- Fm-3m KF(100) deposited on R-3m GaGeTe(0001): ML-r2SCAN+rVV10 with HSE06 band edges valence offset (film less substrate) -3.37 eV
- P63mc CdS(10-10) deposited on P42/mnm ZnSb2O6(100): ML-r2SCAN+rVV10 with HSE06 band edges valence offset (film less substrate) 1.87 eV
- Pnma SrCO3(001) on R-3m BaNiF6(11-20): ML-r2SCAN+rVV10 with HSE06 band edges valence offset (film less substrate) 2.64 eV
- F-43m CdS(100) deposited on F-43m ZrCoBi(100): ML-r2SCAN+rVV10 with HSE06 band edges valence offset (film less substrate) -1.23 eV
- Pm-3m Ca3BiN(110) deposited on Pnma Ca2Si(011): ML-r2SCAN+rVV10 with HSE06 band edges valence offset (film less substrate) -0.19 eV
- Cmcm InVO4(001) deposited on Pnma Ca2SiO4(100): ML-r2SCAN+rVV10 with HSE06 band edges valence offset (film less substrate) -0.18 eV
- P21/c Sr2B2O5(001) deposited on P-43m Cu3TaSe4(110): ML-r2SCAN+rVV10 with HSE06 band edges valence offset (film less substrate) -2.07 eV
- Pnma GeSe(100) on Pnma SrY2O4(101), fit 2: ML-r2SCAN+rVV10 with HSE06 band edges valence offset (film less substrate) 2.66 eV